Neural-network predictions:

ML-r2SCAN+rVV10 with HSE06 band edges run on hcp Er(101̄0) contact on cubic CdF₂(111) (remark: this method failed a lab check; 4f levels left out) finished: barrier height Φ_Bn = 0.13 eV
ML-r2SCAN meta-GGA run on Cu₃GeMn₆O₂ (space group P1̄) finished: ΔH_f = -0.62 eV atom⁻¹
ML-r2SCAN+rVV10 run on C₃₂H₂₆F₁₀P₂O₄ (space group P1̄) finished: valence-band hole effective mass = 9.6 m0
ML-DD-RSH-CAM with spin-orbit coupling run on Tl3BaHgTa3O14 (space group R-3m) finished: predicted energy gap = 2.35 eV
ML-r2SCAN meta-GGA run on Eu5In3 (space group I4/mcm) finished: ΔH_f = -0.48 eV atom⁻¹
ML-RPBE run on (011̄8)-oriented N₆O₃Zr₈ surface (space group R3̄m) finished: E_ad of Cl using RPBE = -2.21 eV
ML-r2SCAN meta-GGA run on Pd6AuGa (space group Cmcm) finished: shear modulus μ = 40.6 GPa
ML-r2SCAN+rVV10 run on glassy silicon aluminum boron oxide (Al/(Si+Al+B) = 0.24, B/(Si+Al+B) = 0.12) (remark: a learned potential made the glass) finished: Young's modulus = 67 GPa
ML-r2SCAN+U run on BiFe3O6 (space group C2/c) (remark: without LO-TO splitting) finished: maximum zone-center phonon frequency (no LO-TO splitting) = 721 cm^-1
ML-r2SCAN+rVV10 run on H₅INO₃P (space group P1̄) finished: valence-band hole effective mass = 5.0 m0
ML-r2SCAN with HSE06 band edges run on Ge(111) covered by Zr₂Ga (remark: this method failed a lab check) finished: barrier height Φ_Bn = 0.49 eV
ML-r2SCAN with hybrid band edges run on film of a-Mg₀.₇B₀.₃O₁.₁₅ on GaN (remark: a learned potential made the glass; this method failed a lab check) finished: electron tunneling barrier = 2.18 eV
ML-GGA-PBEsol run on B₃Ca₄Mg₂N₆ (space group R3̄m) finished: shear modulus μ = 40.3 GPa
ML-GGA-PBEsol run on Ce₃Ga₂Ru₁₀Si₁₀ (space group P4/nmm) finished: intrinsic resistivity at 300 K = 41.9 μΩ-cm
ML-r2SCAN and r2SCAN+rVV10 run on C₅H₆Br₂N₂O₂ (space group P1̄) finished: static k value = 4.50
ML-HSE06 with spin–orbit coupling run on In0.25Ga0.75Sb/In0.25Al0.75As on InAs(001) (remark: this method failed a lab check) finished: CBO (In₀.₂₅Al₀.₇₅As − In₀.₂₅Ga₀.₇₅Sb) = 0.07 eV
ML-r2SCAN+rVV10 run on amorphous Ga₀.₄₄Zn₀.₃₈Sn₀.₁₈O₁.₄ (remark: a learned potential made the glass) finished: ρ = 5.68 g/cm³
ML-r2SCAN+rVV10 run on (101̄2)-oriented Cl₃InMg surface (space group P6₃/mmc) finished: surface energy σ = 0.25 J/m2
ML-r2SCAN meta-GGA run on Dy₂O₃ (space group C2/m) finished: valence-band hole effective mass = 3.03 m0
ML-r2SCAN+rVV10 run on Ga(010) on PtCoO2(01−12) (delafossite structure) (remark: this method failed a lab check) finished: work of separation = 2.12 J/m2
ML-r2SCAN meta-GGA run on Hf2CrCoNiPd15 (space group Fmmm) finished: predicted energy gap = 0.00 eV
ML-r2SCAN+rVV10 with HSE06 band edges run on fcc Cu(111) contact on scheelite-type SrZnF₄(101) (remark: this method failed a lab check) finished: barrier height Φ_Bn = 2.83 eV
ML-r2SCAN meta-GGA run on NiPb3O4 (space group Cmmm), (100) surface finished: surface energy σ = 0.12 J/m2
ML-r2SCAN meta-GGA run on GeHgSr₄ (space group C2/c) finished: plasma frequency = 1.89 eV